Machine-learning estimates, not calculations

We ran ML-estimated DFT-HSE06 on phosphorus incorporated on the hafnium sublattice complexed with interstitial lithium in monoclinic hafnium(IV) oxide and found that its binding energy Eb (neutral pair from neutral constituents, energy cost of separating the pair) is 2.56 eV.